Surrogate-model predictions

Within estimated hybrid DFT (HSE06), the La_Be–Feᵢ pair in wurtzite BeO (space group P6₃mc, No. 186) is found to have a pairing energy for neutral defects (energy released on pairing) of 1.49 eV.
Within ML-predicted hybrid DFT (HSE06), the Li_Si–O_Si pair in alpha-quartz SiO₂ (space group P3₂21, No. 154) is found to have a pairing energy for Li_Si⁰ + O_Si⁺ → (Li_Si-O_Si)⁺ (energy released on pairing) of 2.72 eV.